About these data: all values are estimated by a machine-learned model of the named method and are neither calculated nor measured. Some random noise has been added.

According to estimated DFT-HSE06, the stepwise interstitial binding energy for the complex formed when the F_i defect joins the vacancy-centred Mg4V cluster in germanium (remark: all defects neutral) equals about 4.4 eV.
Turning to a complex of one vacancy and two C on adjoining lattice sites in diamond-cubic Ge, the estimated DFT-HSE06 overall cluster binding energy (all species neutral, positive when more stable than the fully separated parts) amounts to 0.5 eV.
The estimated DFT-r2SCAN prediction for the bulk-to-interface segregation energy of the C_Si substitutional defect located at the SiGe(001)/Ta5Si3 (relaxed from COD 1528331) boundary (remark: an idealized interface) is -1.6 eV.
At the estimated DFT-r2SCAN level, the segregation energy (negative when the best interface site is more stable than a site inside the semiconductor) for a single Sb atom replacing Si at the interface of Si(001) with an overlayer of PtGe2 (remark: an idealized interface) is -1.1 eV.
